Note: every value here is a machine-learned estimate of the named method's result; none was calculated or measured. Some random noise has been added.

Using estimated r2SCAN, we find that the relaxed work of separation for the interface between nickel monoaluminide (110) and magnesium fluoride (100) containing 0.21 ML of boron (remark: not checked against measurements) is 0.1 J/m².
As for a layer of palladium(111) on a substrate of WC-terminated ditungsten carbide (110) with 5.0 sulfur atoms per square nanometre sandwiched between them (remark: not checked against measurements), the relaxed work of separation (cost per unit area of detaching the film, with the impurity on the more favourable face) with estimated r2SCAN comes out at 1.6 J/m².
Density functional theory with estimated r2SCAN+rVV10 puts the relaxed separation energy per unit area for titanium nitride (001) bonded to tantalum disilicide (10-11) with 9.0e14 oxygen atoms per square centimetre in between (remark: this method has passed no lab check, and failed one on pairs that react) at 1.74 J/m².
When silver(111)/rutile-structured titanium dioxide (110) with fluorine at an areal density of 7.8 nm^-2 between film and substrate (remark: this method failed a lab check: a work of adhesion's change between two substrates) is treated with estimated r2SCAN+rVV10, the relaxed work of separation (impurity left on the energetically preferred surface) is 1.6 J/m².
This section concerns an overlayer of cobalt(0001) on quartz-structured silica(0001) with nitrogen at a coverage of 1/3 ML at the buried interface (remark: not checked against measurements), whose relaxed separation work in estimated r2SCAN is about 0.11 J/m².
When palladium(001) bonded to magnesium oxide (110) with 10.0 atoms of carbon per square nanometre in between (remark: this method failed a lab check: a work of adhesion's change between two substrates) is treated with estimated r2SCAN+rVV10, the film-substrate work of separation (including relaxation, with the impurity remaining on the surface where it is more stable) is 1.6 J/m².
Within estimated r2SCAN, the relaxed film-substrate work of separation for the rhodium(001)/rutile-structured titanium dioxide (110) junction incorporating carbon at a dose of 9.8e14 cm^-2 (remark: not checked against measurements) comes to 0.66 J/m².
Based on estimated r2SCAN, the relaxed adhesion energy (work per area to split the interface, minimized over which surface keeps the impurity) for silver(111)/tetragonal zirconia-structured hafnium oxide (101) with a sheet density of 2.2e14 boron atoms per cm² between film and substrate (remark: not checked against measurements) is estimated at 0.4 J/m².
The short answer is that the estimated r2SCAN relaxed separation energy per unit area for scandium(0001)/TaN-terminated ε-TaN-structured tantalum nitride (0001) with oxygen at a coverage of 0.43 ML between film and substrate (remark: not checked against measurements) is 4.55 J/m².
For the osmium(0001)/vanadium monoboride (111) junction incorporating an amount of magnesium equivalent to 1/3 ML (remark: not checked against measurements), estimated r2SCAN gives the relaxed work of separation (impurity left on the energetically preferred surface) as 2.05 J/m².
The impurity-modified work of separation for the interface between palladium(111) and molybdenum dioxide (100) containing 1/3 ML of nitrogen (remark: this method has passed no lab check, and failed one on pairs that react), according to estimated r2SCAN+rVV10, is 1.5 J/m².
The estimated r2SCAN+rVV10 functional places the work of separation for gold(001) on magnesium gallate (001) with 1.0e15 zirconium atoms per square centimetre trapped beneath the film (remark: this method failed a lab check: a work of adhesion's change between two substrates) at 2.33 J/m².
For an overlayer of osmium(0001) on beryllium oxide (11-20) with 12.3 oxygen atoms per square nanometre at the buried interface (remark: not checked against measurements), the relaxed work of separation expected from estimated r2SCAN is 0.1 J/m².
In this work, the work of separation after relaxation for platinum(001) on zinc oxide (10-10) with 8.4e14 atoms/cm² of carbon trapped beneath the film (remark: this method failed a lab check: a work of adhesion's change between two substrates) at the estimated r2SCAN+rVV10 level is about 1.5 J/m².
The estimated r2SCAN data give the interfacial work of separation (both surfaces relaxed, impurity retained by the one that binds it more strongly) for the molybdenum(110)/lanthanum oxide (0001) interface after the addition of hydrogen impurities at 2.8e14 cm⁻² (remark: not checked against measurements) as about 0.9 J/m².
Our estimated r2SCAN estimate of the relaxed work of separation (impurity left on the energetically preferred surface) for the Al3Sc(111)/PtCoO2(01-12) junction incorporating nitrogen impurities at 9.1e14 cm⁻² (remark: not checked against measurements) is about 2.6 J/m².
